## amorphous Si$_{16.1}$Al$_{15.7}$B$_{8}$Bi$_{2.5}$O$_{30}$N$_{27.7}$
ML-r²SCAN+rVV10 results
remark: a learned potential made the glass
elastic modulus (E): 144 GPa

## Ga$_{3}$Ti/amorphous alumina
ML-r2SCAN meta-GGA results
remark: a learned potential made the glass
work of adhesion W$_{ad}$ for rigid separation: 0.8 J/m²

## BiLaSe3 [P21/m]
an ML model of an optimally tuned hybrid with spin-orbit coupling results
predicted VBM–CBM gap: 1.2 eV

## Sr-doped Mo at 600 K
ML-r2SCAN meta-GGA results
free energy of solute segregation to grain boundaries: -2.2 eV

## amorphous As14Se86
ML-r²SCAN+D3 results
remark: a learned potential made the glass
predicted E$_{g}$ (without band tails): 1.6 eV

## amorphous Si$_{19.1}$Al$_{14.1}$K$_{5}$O$_{61.8}$
ML-r²SCAN+rVV10 results
remark: a learned potential made the glass
elastic modulus (E): 65 GPa

## tantalum pentoxide (111)/chromia(01-12) heterostructure
ML-r²SCAN+rVV10 with HSE06 band edges results
ΔE$_{v}$ (Ta$_{2}$O$_{5}$ relative to Cr$_{2}$O$_{3}$): -0.8 eV

## BaCaZn2O2Te2 [P3m1]
ML-r2SCAN meta-GGA results
predicted VBM–CBM gap: 2.3 eV

## C$_{14}$H$_{11}$CsO$_{4}$ [C2/c], (110)-oriented surface, from the bulk band edges
ML-HSE06 hybrid DFT results
ionization potential (IP): 5.9 eV

## Co2Y3Se3 [R-3]
ML-HSE06 hybrid DFT results
predicted VBM–CBM gap: 0.0 eV

## AlTiNbO$_{6}$ [Cmmm], (010)-oriented surface
ML-r2SCAN meta-GGA results
ionization potential (IP): 7.6 eV

## NaMgAl3 [I-4m2], Al_Na + Na_Al antisite pair, charge: 0
ML-r2SCAN meta-GGA results
swap energy ΔE$_{swap}$ for two nearby atoms: 1.2 eV

## Al3Zr on amorphous Al2O3
ML-r2SCAN meta-GGA results
remark: a learned potential made the glass
work of adhesion W$_{ad}$ for rigid separation: 1.5 J/m²

## Ru$_{3}$Sb/amorphous zirconia
ML-r2SCAN meta-GGA results
remark: a learned potential made the glass
work of adhesion W$_{ad}$ for rigid separation: 0.5 J/m²

## amorphous Y61Cr39 oxynitride with 23% N
ML-r²SCAN+rVV10 results
remark: a learned potential made the glass
mass density (ρ): 5.0 g cm⁻³

## CaMnB2O6 [C2/c]
ML-HSE06 hybrid DFT results
high-frequency dielectric constant: 4.4